Surrogate-model predictions

{"formula": "bixbyite In₂O₃", "case": "nitrogen dopant on an oxygen site paired with a nickel dopant on an indium site", "xc": "estimated HSE06", "binding energy (positive if they attract) (N_O(+4) + Ni_In(0) → N_O–Ni_In(+4)) [eV]": 2.26}
{"formula": "hexagonal La2O3", "sg": "P-3m1", "case": "interstitial Li next to interstitial Li", "xc": "ML-HSE06", "binding energy (positive if they attract) (Li_i(-1) + Li_i(0) → Li_i–Li_i(-1)) [eV]": 0.19}
{"formula": "diamond cubic Si", "case": "substitutional palladium atom paired with a substitutional tin atom", "xc": "surrogate HSE06", "binding energy (positive if they attract) (Pd_Si(+2) + Sn_Si(0) → Pd_Si–Sn_Si(+2)) [eV]": 0.24}
{"formula": "wurtzite ZnO", "sg": "P6₃mc, hexagonal", "case": "zinc-site vacancy paired with the carbon interstitial", "xc": "ML-predicted HSE06", "binding energy (positive if they attract) (v_Zn(-1) + C_i(+2) → v_Zn–C_i(+1)) [eV]": 4.17}